## Ba₂SrSe₂S₄ (space group P1)
ML-r2SCAN and r2SCAN+rVV10 results
static dielectric constant: 12